Na2BaMg(PO4)2 [P-3] by ML-HSE06 -> electronic permittivity 2.6
a-TeO2–SiO2–Ta2O5–Al2O3 (50.9 mol% TeO2, 33.5 mol% SiO2, 12.7 mol% Ta2O5, 2.9 mol% Al2O3) by ML-r2SCAN+rVV10 (remark: a learned potential made the glass) -> Young's modulus 60 GPa
a-SiO2–Ir3Ta interface by ML-r2SCAN (remark: a learned potential made the glass; this method failed a lab check) -> effective work function 4.6 eV
Y7Cs3S12 [#31] by ML-HSEsol -> estimated band gap 2.7 eV
Sn2Fe3SbCl4O9 [#2] by ML-r2SCAN+U+rVV10 -> energy of formation -1.6 eV per atom
W2SeS3 [P3m1], Se on W's site by ML-DD-RSH-CAM (remark: further charges may be stable) -> transition level above valence band (+1/0) 0.1 eV
Cr16O23(110) surface [#5] by ML-r2SCAN+U -> surface energy 1.7 J/m²
CdZnTe2(001) with a LaOs2 overlayer by ML-r2SCAN -> interface energy -0.9 J/m²
NbN(100)/monolayer PdSe2 by ML-r2SCAN+rVV10 with HSE06 band edges (remark: this method failed a lab check) -> electron barrier 0.9 eV
SrAg4Sb2(10-11) surface [#166] by ML-r2SCAN+rVV10 -> surface energy 0.8 J/m²
Pd, Sb in dilute solid solution by ML-r2SCAN -> heat of solution from its element -1.7 eV
InP(111)A [F-43m]/PbCl2(001) [Pnma], lattice match 2 by ML-r2SCAN+rVV10 (remark: this method failed a lab check) -> work of separation 0.6 J/m²
YBeSiO5H [#14] by ML-r2SCAN and HSE06 -> static permittivity 9
SiNb2O7 [Pa-3], Si and Nb on each other's sites, charge: 0 by ML-r2SCAN -> energy to exchange two nearby atoms 1.3 eV
HfTeF2 [#36], Te on the F site (Te_F) by ML-r2SCAN+rVV10 with HSE06 band edges (remark: further charges may be stable) -> transition level above valence band (+1/0) 0.6 eV
a-ZrO2–TiO2–BaO (50 mol% ZrO2, 30 mol% TiO2, 20 mol% BaO) by ML-r2SCAN+rVV10 (remark: a learned potential made the glass) -> formation energy -3.5 eV/atom
MnO [#62], F substituting for O (F_O) by ML-r2SCAN+rVV10 with HSE06 band edges (remark: further charges may be stable) -> transition level above valence band (+1/0) 2.3 eV
Ru4Sc3Si(110) surface [#123] by ML-r2SCAN -> work function 4.1 eV
a-HfO2–crystalline ZrCr interface by ML-r2SCAN (remark: a learned potential made the glass) -> unrelaxed work of separation 3.8 J/m²
Ge(100) with a PdZn overlayer by ML-r2SCAN with HSE06 band edges (remark: this method failed a lab check) -> electron barrier 0.6 eV
TaHgO3 [#92] by ML-r2SCAN -> energy of formation -2.3 eV per atom
AlP/In0.1875Ga0.8125As on ZnTe(001) by ML-HSE06 with spin–orbit coupling (remark: this method failed a lab check) -> hole barrier from the first layer into the second -0.7 eV
Cs2HfO3 [Pnma], (001) surface by ML-r2SCAN+rVV10 -> surface energy 0.4 J/m²
LiCrO4·3H2O [#186] by ML-r2SCAN+rVV10 (remark: without LO-TO splitting) -> top optical phonon 3775 cm⁻¹